About these data: all values are estimated by a machine-learned model of the named method and are neither calculated nor measured. Some random noise has been added.

ML-HSE06 | silicon containing a substitutional Ga atom and one Ni atom in place of a host Si atom as nearest neighbours | binding energy (neutral pair relative to its separate neutral parts, positive if bound) | about 0.22 eV
Applied to the C-on-Ge substitution with substitutional Mg as its nearest neighbour in Ge, ML-HSE06 gives the pair binding energy (neutral charge states, negative if unbound) as 1.3 eV.
Density functional theory with ML-HSE06 puts the complex binding energy (sum of the two neutral formation energies minus that of the neutral pair) for the 1NN complex of Cr on the Ge sublattice with the Sn-on-Si substitution in SiGe, ordered as zinc blende (the real alloy is random) at about 0.5 eV.
Note on the vacancy-dopant cluster Sn3AsV in Ge (Fd-3m) (remark: all defects neutral): cumulative binding energy with ML-HSE06 is 3.1 eV.
Going by ML-HSE06, the defect-pair binding energy for one Sb atom in place of a host Ge atom with an extra Al atom between lattice sites as its nearest neighbour in SiGe (remark: all defects neutral) should be 0.3 eV.
For reference, the ML-HSE06 defect-pair binding energy (all species neutral, positive for attraction) for Zr substituting for Si and one Ag atom in place of a host Si atom on neighbouring sites in Si is about 1.4 eV.
The ML-HSE06 functional places the pair binding strength (energy by which the neutral pair lies below its separate neutral constituents) for Si (Fd-3m) with an extra Au atom between lattice sites sitting right next to a single Te atom replacing Si at 0.5 eV.
